Surrogate-model predictions

surrogate HSE06 gives In substituting for Hf in the first coordination shell of the Mn interstitial in monoclinic HfO2 [P21/c] (remark: shallow levels aren't counted) a transition level above valence band (+3/+2) of 1.74 eV.